Approximate values: calculated results with some random noise added.

With approximate HSE06 with spin–orbit coupling, the valence band offset ΔEv (positive if lower in AlAs0.5625P0.4375) for an In0.1875Ga0.8125As0.625P0.375/AlP0.4375As0.5625 heterostructure on a (001) GaAs substrate is 0.27 eV.
In approximate r²SCAN, the interface segregation energy E_seg with respect to bulk Si associated with Si0.75Ge0.25 on (110) Si with Bi substitution for either Ge or Si at the interface (sheet concentration of 1.19×10¹⁴ atoms/cm²) (remark: the alloy is an ordered stand-in) is 0.06 eV.
Here the E_seg relative to the bulk for Sb substituting for Ge in plane 4 (site 3, 3 Ge and 1 Si neighbors) at the a-Ti0.50(Si,Ge)0.50/Si0.5Ge0.5 interface, sample 3 is given by approximate r2SCAN (VASP, relaxed, spin orbit: False) as about -0.5 eV.
Estimated transition level (0/3-) above Ev for Zr_Hf-F_O in hafnium(IV) oxide (Pca2_1) (remark: some electrons of F_O–Zr_Hf(-3) may be the host's own) (approximate HSE): about 5.35 eV.
Using approximate r²SCAN, we find that the metastable double donor level (2+/+) above Ev for V_O-V_O in zircon (ZrSiO4) is about 2.1 eV.
For V_In-O_P in indium monophosphide (remark: O_P–v_In can rearrange into a lower defect), the acceptor ionization energy (0/-) expected from approximate HSE is 0.43 eV.
Next is the V_Si defect in zirconium(IV) silicate (I4_1/amd) (remark: v_Si can rearrange into a lower defect), where approximate HSE puts the metastable transition level (3-/4-) below Ec at about 3.63 eV.
The approximate r2SCAN+rVV10 with HSE06 band edges functional places the conduction band offset ΔEc (positive if lower in MoSe2) for monolayer PtSeTe stacked on monolayer MoSe2 at about 0.34 eV.
Based on approximate r²SCAN, the peak energy of the highest guest-atom jump for hafnium-vacancy-assisted migration of hafnium-site magnesium in monoclinic hafnium(IV) oxide (P2_1/c, net charge -6) (remark: The guest and the vacancy have formal charges of one sign, so they may repel, and be kept together only by the definition) is estimated at about 1.84 eV.
Estimated metastable double acceptor level (-/2-) below Ec for Si on Hf's site next to Sr on Hf's site in HfZrO4 (Pc, an ordered alloy) (approximate HSE): about 4.68 eV.
The work of interfacial separation per unit area obtained with approximate r2SCAN+rVV10 for Cu3Au(111) on BaO-ended BaSnO3(001) (cubic perovskite structure) (remark: this method failed a lab check: a work of adhesion's change between two substrates) is 0.84 J m-2.
Approximate r²SCAN predicts the energy to transfer the dopant from the In0.5Ga0.5As interior to the interface for B in place of Al, Ga or In at the interface of In0.5Al0.5As on In0.5Ga0.5As(001) (0.72×10¹⁴ per cm²) to be about 0.05 eV.
Next is a GaSb0.5625As0.4375/In0.0625Ga0.9375As0.6875Sb0.3125 heterostructure on a (110) InP substrate, where approximate HSE06 with spin–orbit coupling puts the conduction band offset ΔEc (positive if lower in GaAs0.4375Sb0.5625) at -0.30 eV.
The approximate HSE number for the pair binding energy for neutral defects (positive = bound) of Ge_Si-Ge_Si in quartz (silicon(IV) oxide) (P3_221) is 0.6 eV.
The approximate r2SCAN+rVV10 with HSE06 band edges number for the valence band offset ΔEv (positive if lower in PbS) of trigonal Hf2N2S(0001) on a cubic PbS(100) substrate is -0.6 eV.
The approximate r²SCAN value of the energy to transfer the dopant from the Si0.5Ge0.5 interior to the interface for H as an interstitial at the interface of Si0.5Ge0.5 on Si(110) (0.6×10¹⁴ per cm²) (remark: the alloy is an ordered stand-in) is 0.0 eV.
In this work, the valence band offset ΔEv (positive if lower in ZnO) for monoclinic As2Te3(100) on a hexagonal ZnO(10-10) substrate at the approximate r2SCAN+rVV10 with HSE06 band edges level is 1.77 eV.
Note that the approximate r2SCAN+rVV10 with HSE06 band edges conduction band offset ΔEc (positive if lower in LaNbO4) for tetragonal CaGeN2(110) on a monoclinic LaNbO4(22-1) substrate is 0.37 eV.
